Machine-learning estimates, not calculations

orthorhombic AlInN2 (010) [wurtzite (10-10)] covered by tetragonal Nb21S8 (100) was studied in ML-r2SCAN+rVV10 (remark: this method failed a lab check: work of separation), where its work of separation equals 3.11 J/m^2. Within ML-r2SCAN+rVV10, Pnma PtSi(100) on R-3m Tl2O(0001) (remark: this method failed a lab check: work of separation) is found to have a work of separation of 1.08 J/m^2. Within ML-r2SCAN+rVV10, tetragonal CdSnAs2 (110) covered by rhombohedral Ba2BiSbO6 (10-14) is found to have a work of separation of 0.67 J/m^2. TiAl(101) on ThO2(110) (fluorite structure) was studied in ML-r2SCAN+rVV10 (remark: this method failed a lab check: a work of adhesion's change between two substrates), where its work of separation equals 1.35 J/m^2. Within ML-r2SCAN+rVV10, P63mc Ru7B3(0001) on P21/m V2O5(001) (remark: this method failed a lab check: work of separation) is found to have a work of separation of 1.97 J/m^2. Pm-3m ScPt3(100) on Pmn21 Ag3AsS4(010) was studied in ML-r2SCAN+rVV10 (remark: this method failed a lab check: work of separation), where its work of separation equals 2.09 J/m^2. orthorhombic HfGeTe4 (010) covered by cubic Pd3Sn (110) was studied in ML-r2SCAN+rVV10 (remark: this method failed a lab check: work of separation), where its work of separation equals 1.51 J/m^2. Within ML-r2SCAN+rVV10, orthorhombic SrH2 (100) covered by rhombohedral RbSmO2 (10-14) is found to have a work of separation of 0.76 J/m^2. Pbcn Mo2C(111) on P63/mmc PdTe(10-10) was studied in ML-r2SCAN+rVV10, where its work of separation equals 2.66 J/m^2. hexagonal BaAgP (0001) covered by hexagonal Sc5Si3 (0001) was studied in ML-r2SCAN+rVV10 (remark: this method failed a lab check: work of separation), where its work of separation equals 1.69 J/m^2. Fm-3m Cu(110) on Pm-3m Ti3AlC(100) was studied in ML-r2SCAN+rVV10, where its work of separation equals 3.23 J/m^2. Within ML-r2SCAN+rVV10, tetragonal BaSe3 (001) covered by tetragonal Ca4As2O (001) is found to have a work of separation of 0.86 J/m^2.